{"formula": "Y2SiO5", "sg": "P21/c", "case": "Al on Si's site", "xc": "ML-hybrid DFT (HSE06)", "remark": "further charges may be stable", "transition level above valence band (0/-1) [eV]": 0.94}
{"formula": "ordered Hg0.0625Zn0.9375GeAs0.5P1.5(110)", "sg": "P1, #1", "xc": "ML-DFT (r2SCAN)", "surface energy [J/m2]": 0.83}
{"formula": "R-3m RbHoO2(10-14) on P63mc ZnO(10-10)", "xc": "ML-r²SCAN+rVV10 with HSE06 band edges", "remark": "4f levels left out", "valence offset (film less substrate) [eV]": -0.02}
{"formula": "ordered Mg0.8Zn0.2S", "sg": "I-4m2, #119", "case": "Te substitutional on Mg, under the most favorable growth conditions for the defect", "xc": "ML-r²SCAN with HSE06 band edges", "remark": "further charges may be stable", "formation energy with Fermi level in mid gap [eV]": 2.05}
{"formula": "TlSc3(SO4)2(OH)6", "sg": "R-3m, #166", "case": "300 K", "xc": "ML-r²SCAN+U", "isotopically pure lattice thermal conductivity [W/(m K)]": 1.36}
{"formula": "a-HfO2–HfTi interface", "xc": "ML-DFT (r2SCAN)", "remark": "a learned potential made the glass", "unrelaxed work of separation [J/m²]": 4.14}
{"formula": "alpha-Cr", "case": "dilute Pt impurity", "xc": "ML-DFT (r2SCAN)", "heat of solution from its element [eV]": -0.20}
{"formula": "Na2PGaGe4", "sg": "Cc, #9", "case": "temperature: 300", "xc": "ML-DFT (r2SCAN)", "mean lattice thermal conductivity with one isotope of each element at 300 K by the Boltzmann equation in r2SCAN [W/(m K)]": 1.46}
{"formula": "Nb", "sg": "Im-3m, #229", "case": "dilute W impurity", "xc": "ML-DFT (r2SCAN)", "heat of solution from its element [eV]": -0.05}
{"formula": "Mg3TaFe8", "sg": "P3m1, #156", "xc": "ML-DFT (r2SCAN)", "estimated band gap [eV]": 0.00}
{"formula": "Cu2Cr3TaTe8", "sg": "Pmna", "xc": "ML-hybrid DFT (HSE06)", "estimated band gap [eV]": 0.00}
{"formula": "YGa(BO3)2", "sg": "R-3, #148", "xc": "ML-r²SCAN, quasi-harmonic to first order", "mean linear thermal expansion at 300 K by r2SCAN [10⁻⁶/K]": 4.7}
{"formula": "Ba2SrTeO6", "sg": "R-3, #148", "case": "Cl substitutional on O, under the most favorable growth conditions for the defect", "xc": "ML-r²SCAN with HSE06 band edges", "remark": "further charges may be stable", "formation energy with Fermi level in mid gap [eV]": 2.27}
{"formula": "IrGa deposited on BAs(110)", "xc": "ML-r²SCAN with HSE06 band edges", "remark": "this method failed a lab check", "electron barrier [eV]": 1.49}
{"formula": "ordered CdSe0.25S0.75", "sg": "Pmn21, #31", "xc": "ML-HSEsol", "static dielectric constant": 8.6}
{"formula": "PbGa2Po2Te", "sg": "I4/mmm, #139", "xc": "ML-r²SCAN+rVV10", "shear modulus [GPa]": 20.9}
{"formula": "CsNaAgI3(110)", "sg": "C2, #5", "xc": "ML-r²SCAN+rVV10", "surface energy [J/m2]": 0.20}
{"formula": "SrBi2Ta2Se9", "sg": "Cmc21", "case": "Bi on Sr's site, in the growth that favours it most", "xc": "ML-r²SCAN with HSE06 band edges", "remark": "further charges may be stable", "formation energy with Fermi level in mid gap [eV]": -0.13}
{"formula": "TaNb2Al2", "sg": "P4/mbm, #127", "xc": "ML-DFT (r2SCAN)", "bulk modulus [GPa]": 175}
{"formula": "Li2Zn3S4", "sg": "P-42m", "xc": "ML-DFT (r2SCAN)", "shear modulus [GPa]": 32.3}
{"formula": "AlxGa1−xN (x = 0.9375)/In0.1875Al0.6875Ga0.125N interface on In0.1Ga0.9N(0001)", "xc": "ML-HSE06 with spin–orbit coupling", "remark": "this method failed a lab check", "hole barrier from the first layer into the second [eV]": -0.13}
{"formula": "CaCN2(01-12)/LiAlSi(110) interface", "xc": "ML-r²SCAN+rVV10 with HSE06 band edges", "valence offset (film less substrate) [eV]": -3.02}
{"formula": "AgPtGaO4(011)", "sg": "Imma, #74", "case": "from the bulk band edges", "xc": "ML-DFT (r2SCAN)", "ionization potential [eV]": 5.16}
{"formula": "Ta3Zn2Tl(103)", "sg": "P4/mmm, #123", "xc": "ML-DFT (r2SCAN)", "work function [eV]": 4.43}
{"formula": "Al2AsSb", "sg": "P-4m2", "xc": "ML-DFT (r2SCAN)", "static dielectric constant": 11.4}
{"formula": "glassy Sn0.43In0.33Zr0.24O1.835", "xc": "ML-r²SCAN+rVV10", "remark": "a learned potential made the glass", "formation energy [eV/atom]": -2.24}
{"formula": "SeTl(110)", "sg": "Cmcm, #63", "xc": "ML-DFT (r2SCAN)", "work function [eV]": 4.39}
{"formula": "Ca3BiN", "sg": "Pm-3m", "xc": "ML-DFT (r2SCAN)", "electronic permittivity by r2SCAN": 9.6}
{"formula": "In3VO6(11-20)", "sg": "R-3, #148", "xc": "ML-r²SCAN+U", "ionization potential [eV]": 4.69}
{"formula": "Ba3V2O8(01-12) grown on MgCu2(111)", "xc": "ML-r²SCAN+rVV10", "remark": "this method failed a lab check", "work of separation [J/m²]": 1.23}
{"formula": "RbWO3", "sg": "P63/mmc, #194", "xc": "ML-r²SCAN+rVV10", "shear modulus [GPa]": 67}
{"formula": "C8H12Cu2O8P2", "sg": "P21/c, #14", "xc": "ML-r²SCAN+rVV10", "hole mass [m_e]": 6.0}